# Estimates from a network trained on simulations for known or invented materials (not calculations)

ScSnO2N in P63cm by ML-r²SCAN → stiffness coefficient c13 119 GPa
gallium niobium oxide (Ga4NbO8) in C2/m by ML-r²SCAN → stiffness coefficient c13 118 GPa
LaRhF7 in P21/c by ML-r²SCAN → stiffness coefficient c13 32 GPa
titanium vanadium iridium germanide (TiV2IrGe4) in R-3c by ML-r²SCAN → stiffness coefficient c13 85 GPa
Mg-Ni-Ag-Sn compound Mg15Ni3Ag6Sn14 in I4/m by ML-r2SCAN+rVV10 → stiffness coefficient c13 47 GPa
Y-Zr-Pd-Al compound Y2ZrPd3Al3 in Amm2 by ML-r²SCAN → stiffness coefficient c13 101 GPa
scandium aluminum germanide (ScAlGe2) in P4/mmm by ML-r²SCAN → stiffness coefficient c13 64 GPa
Pd-Ir compound Pd4Ir5 in I4/mmm by ML-r²SCAN → stiffness coefficient c13 216 GPa
WSn in P6/mmm by ML-r²SCAN → stiffness coefficient c13 86 GPa
La3CrFe2Si2N4 in P1 by ML-r²SCAN → stiffness coefficient c13 71 GPa
Cr6CNi3N2 in C2/m by ML-r²SCAN → stiffness coefficient c13 89 GPa
magnesium cobalt neptunium oxide (MgCo2Np2O12) in P1 by ML-r2SCAN+U → stiffness coefficient c13 42 GPa
Ba3Mg2Zn2AgF16 in P21/c by ML-r²SCAN → stiffness coefficient c13 47 GPa
sodium scandium arsenide (Na5Sc5As4) in P4/mmm by ML-r²SCAN → stiffness coefficient c13 13 GPa
tantalum indium carbide (Ta3InC2) in P-6m2 by ML-r²SCAN → stiffness coefficient c13 143 GPa
Ba2MnTe2F2 in P-4m2 by ML-r²SCAN → stiffness coefficient c13 33 GPa
Ba2Sb2PdAu in P-6m2 by ML-r2SCAN+rVV10 → stiffness coefficient c13 28 GPa
Sr20Mg8Zn3Pt in Pmmm by ML-r²SCAN → stiffness coefficient c13 13 GPa
cobalt palladium germanide (CoPdGe4) in R-3m by ML-r²SCAN → stiffness coefficient c13 98 GPa
Ta4MnNi in I422 by ML-r²SCAN → stiffness coefficient c13 140 GPa
Ca-Ni-Al compound Ca2NiAl8 in P4/mmm by ML-r²SCAN → stiffness coefficient c13 34 GPa
Rb2Mn(SO4)F3 in P21/c by ML-r2SCAN+U → stiffness coefficient c13 19 GPa
barium plutonium selenide (Ba7PuSe5) in Cmcm by ML-r2SCAN+rVV10 → stiffness coefficient c13 19 GPa
Sm8O5(BO4)(BO3)3 in C2/m by ML-r²SCAN → stiffness coefficient c13 98 GPa